Estimates, from a fitted model

Columns: ML-estimated Young's modulus [GPa]; ML-estimated rigidity modulus [GPa]; ML-estimated melting point [K]; ML-estimated Debye temperature θ_D [K]
MgO4 is 95, 37.2, 816, 521
Yb0.2001Eu0.4669Er0.667Lu0.667Si2O7 is 177, 64, 2076, 459
Ti3Si0.76Ge0.24C2 is 327, 138, 2478, 760
Cu5Mg8 is 83, 31.6, 884, 385
Rh0.15Co0.85 is 219, 83, 1643, 427
HfCrTaTiZrC5 (Fm-3m) is 432, 181, 2943, 605
Hf2V8C9N is 408, 171, 2642, 714
Ru0.19Co0.81 is 250, 94, 1602, 441
Br0.06Ti0.94C is 422, 176, 3025, 867
Ti0.36Ta0.43V0.1995Nb0.0105C is 504, 212, 3046, 680
Ca4Al13 is 83, 33.7, 1239, 430
Hf0.43Ta0.57C0.94 is 505, 215, 3975, 568
Al3Ga is 78, 28.7, 681, 361
SmMg5Co is 68, 27.0, 957, 327
Cr3Zn0.99N0.6C0.4 is 273, 110, 1567, 534
CuFe2 is 153, 58, 1344, 381